Machine-learning estimates, not calculations

ML-predicted r2SCAN+rVV10 predicts that a CaSe (100) [Fm-3m]/Ba2CaWO6 (110) [I4/m] stack has a separation work of 1.19 J/m^2. ML-predicted r2SCAN+rVV10 gives a ZrAl3 (101) [I4/mmm]/HfH2 (101) [I4/mmm] stack a separation work of 2.3 J/m^2. ML-predicted r2SCAN+rVV10 gives the interface between Ir (111) and Ta-terminated Ta2N (0001) (ε-Fe2N structure) (remark: this method has passed no lab check, and failed one on pairs that react) an ideal work of separation (W_sep) of 6.78 J/m^2. ML-predicted r2SCAN+rVV10 predicts that a Sb2Te (0001) [P-3m1]/Cs2PbCl6 (110) [Fm-3m] stack (remark: this method failed a lab check: work of separation) has a separation work of 0.38 J/m^2. ML-predicted r2SCAN+rVV10 predicts that a Ti2GaN (0001) [P6_3/mmc]/Ca3VN3 (100) [Cmcm] stack (remark: this method failed a lab check: work of separation) has a separation work of 1.66 J/m^2. ML-predicted r2SCAN+rVV10 gives a VB2 (10-12) [P6/mmm]/LaSF (001) [P4/nmm] stack (remark: this method failed a lab check: work of separation) a separation work of 1.83 J/m^2. ML-predicted r2SCAN+rVV10 gives a HfO2 (110) [Fm-3m]/GaF3 (01-12) [R-3c] stack a separation work of 0.98 J/m^2. ML-predicted r2SCAN+rVV10 gives a KBr (100) [Fm-3m]/BAs (100) [F-43m] stack a separation work of 0.37 J/m^2. ML-predicted r2SCAN+rVV10 predicts that a B6P (10-11) [R-3m]/Ge3N4 (10-10) [P31c] stack has a separation work of 2.78 J/m^2. ML-predicted r2SCAN+rVV10 gives a TiRe (100) [Pm-3m]/LaGa2 (0001) [P6/mmm] stack a separation work of 4 J/m^2. ML-predicted r2SCAN+rVV10 predicts that a Pt2Ge (10-11) [P-62m]/BaSe (100) [Fm-3m] stack (remark: this method failed a lab check: work of separation) has a separation work of 1.18 J/m^2. ML-predicted r2SCAN+rVV10 gives a TaS3 (10-1) [P2_1/m]/Pb (100) [Fm-3m] stack a separation work of 0.42 J/m^2.